Machine-learning estimates, not calculations

estimated r2SCAN predicts that Lu_int^+3 in bixbyite Sc2O3 has a kinetic barrier to long-range diffusion of 2.14 eV.
estimated r2SCAN gives interstitial Co diffusion in TiO2 (space group I41/amd) (anatase, charge +2) an energy barrier for diffusion (excluding formation) of 0.82 eV.
ML-estimated r2SCAN gives Sr migration by the vacancy mechanism in GeO2 (space group P42/mnm) (rutile, on Ge's site, paired with a vacancy of Ge, charge -6) a migration barrier of 2.73 eV.
ML-estimated r2SCAN gives the -2 state of Mg_C + V_C complex in SiC (space group P63mc) (4H) a rate-limiting migration barrier of 4.38 eV.